Si31.4K3.9O64.7 glass
functional: ML-r2SCAN with HSE06's shift
remark: a learned potential made the glass; this method failed a lab check
predicted Tauc gap: 7.25 eV

PdGe2 (Pnnm), (101) facet
functional: ML-DFT (r2SCAN)
work function: 4.65 eV